Formula	Symmetry	Theory	Work function φ [eV]
(116) GaHf4Ge7 surface	I-4m2, No. 119	ML-DFT (r2SCAN)	4.4